1. Pnna GeAsSe(001) on P-3m1 Er2O2Se(0001): ML-r²SCAN+rVV10 with HSE06 band edges (remark: 4f levels left out) VBM of GeAsSe relative to Er$_2$O$_2$Se -1.3 eV
2. LaGaO$_3$/KTa$_{0.5}$Nb$_{0.5}$O$_3$ on CaZr$_{0.5}$Ge$_{0.5}$O$_3$(001): an ML model of a dielectric-dependent hybrid + spin-orbit coupling (remark: this method failed a lab check) CBM of KTa$_{0.5}$Nb$_{0.5}$O$_3$ relative to LaGaO$_3$ -2.5 eV
3. orthorhombic Ba$_6$Cr$_3$In$_2$O$_{18}$ (I222, #23): ML-r²SCAN, quasi-harmonic to first order average linear CTE at 300 K (r2SCAN) 14 ppm/K
4. tetragonal CdInIr(100) surface (P4$_2$/mmc, #131): ML-r2SCAN surface energy per unit area 1.1 J/m^2
5. monoclinic Al$_3$Hf$_2$Ni(11$\bar{2}$) surface (Cm, #8): an ML model of the study of adsorption in HSE06 (starting from r²SCAN's structures) HSE06-calculated hydrogen adsorption energy ΔE_H -1.0 eV
6. tetragonal AgTe$_2$Y(110) surface (P$\bar{4}$2$_1$m, #113), from the bulk band edges: ML-HSE06 E$_{vac}$ − E$_{VBM}$ 5.3 eV
7. orthorhombic Br$_2$F$_8$Sr (Cmme, #67): ML-r2SCAN static k value 7
8. CaY4Te5 (I4/m), Ca and Te on each other's sites, charge: 0: ML-r²SCAN+rVV10 formation energy of a close antisite pair 5.0 eV
9. Fm-3m BaF2(111) on F-43m InP(111)B: ML-r²SCAN+rVV10 (remark: this method failed a lab check) ideal work of separation 0.5 J/m^2
10. Ba2SrNiPtO6 (R-3c): ML-r²SCAN+U m$_h$* 3 m_e
11. rhombohedral Ca$_2$Cl$_2$O (R$\bar{3}$m, #166): ML-HSE06 estimated band gap 5.8 eV
12. tetragonal ordered ZnSn$_{0.5}$Si$_{0.5}$P$_2$ (I$\bar{4}$, #82), point defect Rh$_{Zn}$: ML-DD-RSH-CAM (remark: further charges may be stable) (0/−1) charge transition level above the VBM 1.4 eV
13. orthorhombic CrO$_2$Br$_2$·H$_2$O (Pmn2$_1$, #31): ML-r²SCAN+rVV10 m$_h$* 2.4 m_e
14. monoclinic GdLiO$_8$W$_2$ (P2/c, #13), neutral point defect V$_{O}$, oxygen-rich environment: ML-r2SCAN formation energy E$_f$ 5.2 eV
15. orthorhombic BeRbS$_3$Sc(010) surface (Cmcm, #63): ML-r2SCAN surface energy per unit area 0.3 J/m^2
16. monoclinic AuLa$_5$ (C2/m, #12): ML-r2SCAN plasma frequency ω$_p$ 3.0 eV
17. In$_{0.875}$Al$_{0.125}$As$_{0.5}$P$_{0.5}$/In$_{0.875}$Ga$_{0.125}$As$_{0.125}$P$_{0.875}$ on In$_{0.5625}$Al$_{0.4375}$P(110): ML-HSE06 + spin-orbit coupling (remark: this method failed a lab check) CBM of In$_{0.875}$Ga$_{0.125}$As$_{0.125}$P$_{0.875}$ relative to In$_{0.875}$Al$_{0.125}$As$_{0.5}$P$_{0.5}$ 0.0 eV
18. triclinic GeLiS$_2$ (P$\bar{1}$, #2), point defect Li$_{i}$, at the defect's most favorable μ limit: ML-r²SCAN with HSE06 band edges (remark: further charges may be stable) energy of defect formation with the Fermi level at the gap centre 0.4 eV
19. FeCo7As8 (Cm), (11-2) surface: ML-RPBE O adsorption energy (RPBE) 0.7 eV
20. trigonal MgI$_2$(0001)/orthorhombic CsS(011) heterointerface: ML-r²SCAN+rVV10 with HSE06 band edges VBM of MgI$_2$ relative to CsS -3.1 eV
21. triclinic C$_8$H$_6$O$_6$Pb (P$\bar{1}$, #2), point defect H$_{Pb}$, at the defect's most favorable μ limit: ML-r²SCAN with HSE06 band edges (remark: further charges may be stable) energy of defect formation with the Fermi level at the gap centre 1.2 eV
22. amorphous hafnium tantalum oxynitride (Ta/(Hf+Ta) = 0.19, N/(N+O) = 0.19): ML-r²SCAN+rVV10 (remark: a learned potential made the glass) ρ 9.6 g cm⁻³
23. amorphous Fe68Si32 oxide: ML-r²SCAN+rVV10 (remark: a learned potential made the glass) energy of formation -2.4 eV per atom
24. orthorhombic Ir$_2$La$_2$Mn (Immm, #71): ML-r2SCAN plasma frequency ω$_p$ 2.9 eV
25. Hf3Ru on amorphous ZrO2 with 7 O/nm² between them: ML-r2SCAN (remark: a learned potential made the glass; this method failed a lab check) effective metal work function 3.6 eV
26. BiNb7W4O32 (P1): ML-HSE06 E$_{form}$ -2.3 eV per atom
27. rhombohedral Al$_5$Se$_8$ (R$\bar{3}$m, #166): ML-r2SCAN electron-phonon resistivity at 300 K 87 μΩ cm
28. rhombohedral Ga$_2$O$_3$ (R$\bar{3}$c, #167), interstitial O diffusion, path: the easiest: ML-r²SCAN+U on a learned potential's paths diffusion barrier 0.8 eV
29. film of crystalline HfTiN$_2$ on amorphous ZrO$_2$: ML-r2SCAN (remark: a learned potential made the glass; this method failed a lab check) effective metal work function 3.5 eV
30. monoclinic O$_2$TaY$_3$(20$\bar{1}$) surface (C2/m, #12): ML-r²SCAN+rVV10 electron work function 3.3 eV
31. tetragonal Ni$_2$ZnZr(110) surface (I4/mmm, #139): ML-r2SCAN electron work function 3.9 eV
32. rhombohedral B$_2$O$_6$SnSr (R$\bar{3}$c, #167): ML-r²SCAN+rVV10 rigidity modulus 49 GPa